Estimated by a model fitted to DFT

| crystal | space group | case | method | binding energy (positive if they attract) (v_Hf(-2) + K_i(+1) → v_Hf–K_i(-1)) [eV] |
|---|---|---|---|---|
| HfO2 | Pca21 | vacancy of Hf next to interstitial K | estimated HSE | 2.54 |